# Predictions of a model fitted to DFT for materials that may not exist (not simulated directly)

MgPaBr6 [C2/m] | ML-r2SCAN+rVV10 | electron band mass: 8.4 m0
CuSc2O4 [I4_1/amd] | ML-r2SCAN meta-GGA | electron band mass: 2.46 m0
stannite-type copper zinc tin sulphide | ML-r2SCAN+rVV10, without spin-orbit coupling, over all directions | electron band mass: 0.141 m0
Ag2RuO4 [Pnma] | ML-r2SCAN meta-GGA | electron band mass: 3.4 m0
SrTa2O3(PO4)2 [R-3m] | ML-r2SCAN meta-GGA | electron band mass: 0.84 m0
InSb3S6 [R3m] | ML-r2SCAN+rVV10 | electron band mass: 0.35 m0
LiHf2ZnSbO7 [C2/c] | ML-r2SCAN meta-GGA | electron band mass: 1.22 m0
La3AsSe6 [Cmc2_1] | ML-r2SCAN+rVV10, without spin-orbit coupling, over all directions | electron band mass: 1.32 m0
NbVPt2Sn2 [Pm] | ML-r2SCAN meta-GGA | electron band mass: 0.56 m0
C22H25NO5S [P1] | ML-r2SCAN+rVV10 | electron band mass: 10.0 m0
SbI3Br2Cl6 [P-1] | ML-r2SCAN+rVV10 | electron band mass: 2.22 m0
CaBeInF7 [Cc] | ML-r2SCAN meta-GGA | electron band mass: 0.75 m0
LiCdGeO4 [Pnma] | ML-r2SCAN meta-GGA | electron band mass: 2.53 m0
Na2Fe3Ge3S7 [P21/c] | ML-r2SCAN+rVV10 | electron band mass: 6.0 m0
MnIn3At4Pb2Cl4 [P3121] | ML-r2SCAN+rVV10 | electron band mass: 0.51 m0
Bi2Sc2Al2O9 [Pbam] | ML-r2SCAN meta-GGA | electron band mass: 0.74 m0
Tl2CdCl2F2 [I4/mmm] | ML-r2SCAN meta-GGA | electron band mass: 0.50 m0
CuInO(AsO4) [P21/c] | ML-r2SCAN+rVV10 | electron band mass: 7.0 m0
GaMgBTe4 [P2_1/m] | ML-r2SCAN meta-GGA | electron band mass: 0.41 m0
C10H12Cl4N2Pb [P21/c] | ML-r2SCAN+rVV10 | electron band mass: 1.38 m0
zirconium pyroarsenate [P2_1/c] | ML-r2SCAN meta-GGA | electron band mass: 1.09 m0
KAl3SeO7 [P2_1/c] | ML-r2SCAN meta-GGA | electron band mass: 3.1 m0
Cs5FrAs2 [P63/mmc] | ML-r2SCAN+rVV10 | electron band mass: 0.234 m0
HgReRhO4 [Imma] | ML-r2SCAN meta-GGA | electron band mass: 1.12 m0
C10H3Br2Cl2IB2 [P1] | ML-r2SCAN+rVV10 | electron band mass: 3.0 m0
Sr2LaAlO5 [Ima2] | ML-r2SCAN+rVV10 | electron band mass: 0.74 m0
Er5O4(SeO3)2F3 [P1] | ML-r2SCAN meta-GGA | electron band mass: 2.8 m0
BaMgAsF [P-1] | ML-r2SCAN meta-GGA | electron band mass: 0.52 m0
LiSc5Se8 [C2/c] | ML-r2SCAN+rVV10 | electron band mass: 0.68 m0
SrMn2(AsO4)2 [P-1] | ML-r2SCAN+U | electron band mass: 0.45 m0
La2CdO4 [I4/mmm] | ML-r2SCAN+U | electron band mass: 0.45 m0
RbNa3(SeO3)2 [C2/m] | ML-r2SCAN meta-GGA | electron band mass: 2.00 m0